compound & symmetry & theory & cohesive energy [eV per atom] \\
\hline
HfZr₂CuGe₄Ir₄ & P1̄, #2 & ML-r2SCAN & 6.21 \\
KAc₂Ni₂BiSb₂ & P3m1, #156 & ML-r2SCAN & 3.82 \\